- AlWO3(OH)3 (P63), Ti on Al's site: ML-DFT-HSE06 (remark: further charges may be stable) transition level above valence band (0/-1) 5.16 eV
- AcCa2CuS4 (Pmmn, #59), Ca-on-Ac antisite: ML-DFT-HSE06 (remark: further charges may be stable) transition level above valence band (0/-1) 0.18 eV
- Ba3BrInSe4 (I4/mcm, #140), N dopant on a Se site: ML-DD-RSH-CAM (remark: further charges may be stable) transition level above valence band (0/-1) 1.87 eV
- C16H12K2O6 (P21/c, #14), F dopant on an O site: ML-r2SCAN+rVV10 with HSE06 band edges (remark: further charges may be stable) transition level above valence band (0/-1) 4.55 eV
- La2Mo3O12 (Pbcn), interstitial La: ML-DFT-HSE06 (remark: further charges may be stable) transition level above valence band (0/-1) 5.34 eV
- thulium titanate (Tm2Ti2O7) (Fd-3m, #227), Al dopant on a Ti site: ML-DFT-HSE06 (remark: further charges may be stable; 4f levels left out) transition level above valence band (0/-1) 0.54 eV
- Na3NbO4 (P-43m), Nb on Na's site: ML-r2SCAN+rVV10 with HSE06 band edges (remark: further charges may be stable) transition level above valence band (0/-1) 5.26 eV
- AgBaO9P3 (P212121, #19), N dopant on an O site: ML-DFT-HSE06 (remark: further charges may be stable) transition level above valence band (0/-1) 1.45 eV
- Cu2S3Si (P31, #144), missing Cu atom: ML-DFT-HSE06 (remark: further charges may be stable) transition level above valence band (0/-1) 0.11 eV
- As6Ga8GeTe (F-43m, #216), In dopant on a Te site: ML-r2SCAN with HSE06 band edges (remark: further charges may be stable) transition level above valence band (0/-1) 0.06 eV
- CuK4NaO2S (P4/mmm, #123), N dopant on an O site: ML-r2SCAN with HSE06 band edges (remark: further charges may be stable) transition level above valence band (0/-1) 2.36 eV
- Ge4Se9 (Pca21, #29), Cl dopant on a Se site: ML-DFT-HSE06 (remark: further charges may be stable) transition level above valence band (0/-1) 1.29 eV
- lithium hexafluoroantimonate (LiSbF6) (R-3, #148), O dopant on a F site: ML-DFT-HSE06 (remark: further charges may be stable) transition level above valence band (0/-1) 5.13 eV
- MnZn4SnSe6S (P21/c), Li on Mn's site: ML-r2SCAN+rVV10 with HSE06 band edges (remark: further charges may be stable) transition level above valence band (0/-1) 0.26 eV
- shandite-type Co3InS2Sn, N dopant on a S site: ML-r2SCAN with HSE06 band edges (remark: further charges may be stable) transition level above valence band (0/-1) 0.25 eV
- Rb2ZnSb(SH)S3 (P-1), As on S's site: ML-DFT-HSE06 (remark: further charges may be stable) transition level above valence band (0/-1) 1.69 eV